Task: estimate the ML model of a dielectric-dependent hybrid + SOC result for NaSbO3/LaAlO3 on LaAl0.75Sc0.25O3(001) (remark: this method failed a lab check).
Answer: hole barrier from the first layer into the second -0.86 eV

Task: estimate the ML model of a dielectric-dependent hybrid + SOC result for a β-Ga0.75Al1.25O3/β-In0.25Al0.75GaO3 heterostructure grown on β-Ga2O3(−201) (remark: this method failed a lab check).
Answer: hole barrier from the first layer into the second -0.33 eV

Task: estimate the ML model of a dielectric-dependent hybrid + SOC result for a β-In0.5Al1.5O3/β-In0.25Al0.75GaO3 heterostructure grown on β-Al0.75Ga1.25O3(010) (remark: this method failed a lab check).
Answer: hole barrier from the first layer into the second -0.25 eV

Q: What does an ML model of a dielectric-dependent hybrid + SOC give for β-Al1.25In0.25Ga0.5O3/β-Al1.5In0.25Ga0.25O3 on β-Al0.25Ga1.75O3(010) (remark: this method failed a lab check)?
A: The hole barrier from the first layer into the second is 0.05 eV.

Task: estimate the ML model of a dielectric-dependent hybrid + SOC result for a β-Ga0.75Al1.25O3/β-Al1.5In0.25Ga0.25O3 heterostructure grown on β-In0.25Ga1.75O3(−201) (remark: this method failed a lab check).
Answer: hole barrier from the first layer into the second -0.03 eV

Task: estimate the ML model of a dielectric-dependent hybrid + SOC result for a β-Ga0.75Al1.25O3/β-Ga1.5Al0.5O3 heterostructure grown on β-Al0.75In0.25GaO3(001) (remark: this method failed a lab check).
Answer: hole barrier from the first layer into the second -0.21 eV

Task: estimate the ML model of a dielectric-dependent hybrid + SOC result for Sr0.5Ca0.5TiO3/LaAlO3 on NaNbO3(001) (remark: this method failed a lab check).
Answer: hole barrier from the first layer into the second 0.16 eV

Task: estimate the ML model of a dielectric-dependent hybrid + SOC result for β-In0.5Ga1.5O3/β-Al0.5In0.25Ga1.25O3 on β-Al0.75Ga1.25O3(001) (remark: this method failed a lab check).
Answer: hole barrier from the first layer into the second 0.09 eV